Rb$_2$FeCl$_4$ (#4) | ML-r2SCAN+U+rVV10 shifted to the HSE06 gap | RI at 589 nm 1.66
IrGa3 (Fm-3m) | ML-r²SCAN | reflectance (λ = 450 nm) 45.5 %
Cs$_2$LiMnS$_4$ (#70) | ML-r2SCAN + SOC | spin splitting of the conduction band 0.0 meV
Sr$_2$Ta$_2$O$_7$ (#2), (1$\bar{1}$1) face, from the bulk band edges | ML-HSE | electron affinity χ 1.77 eV
CaZnO$_2$ (#166) | ML-r²SCAN | E$_b$ (electron polaron) 116 meV
NiP$_2$Xe$_2$F$_{16}$ (#14) | ML-HSE | predicted SOC-corrected band gap 4.64 eV
Y$_6$SnAs$_2$Se$_3$ (#12) | ML-r2SCAN+rVV10 | interband part of Im ε(ω) at a photon energy of 0.75 eV 3.91
BaPd$_2$Al$_2$ (#189) | ML-r²SCAN | maximum Drude plasma frequency 4.98 eV
Cr$_6$TcCl$_{10}$ (#1) | ML-r2SCAN+rVV10 shifted to the HSE06 gap | photon energy at which the direct absorption coefficient reaches 10 μm⁻¹ 2.01 eV
ordered K₀.₅Rb₀.₅BF₄ (R3̄m) | ML-r2SCAN shifted to the HSE06 gap | birefringence in the long-wavelength limit 0.0023
Tl$_5$BiS$_4$ (#12) | ML-r2SCAN+rVV10 shifted to the HSE06 gap | static refractive index n(0) 3.43
CaSb$_2$O$_6$ (#162) | ML-r2SCAN shifted to the HSE06 gap | ideal solar cell efficiency for a 0.5 μm thick absorber with direct absorption only 0.0 %